ML-r2SCAN predicts that Sr2Cu4PbSi3 [P-4m2] has a −ε1/ε2 at 633 nm of 0.68.
ML-r2SCAN gives Ba2Ag3Ge2Au3 [Pm] a −ε1/ε2 at 633 nm of 0.16.